Approximate values from a learned model for possibly hypothetical materials (not simulated directly):

| Compound | Space group | Method | Remark | Result |
|---|---|---|---|---|
| K3BiN6O12 | Fm-3 | ML-r2SCAN+U | without LO-TO splitting | highest phonon wavenumber at q = 0 (without LO–TO splitting) 1438 cm-1 |
| PtSe2(0001) [P-3m1] contact on Ag2O3(010) [Fdd2] | - | ML-r2SCAN+rVV10 with HSE06 band edges | this method failed a lab check | electron injection barrier 0.3 eV |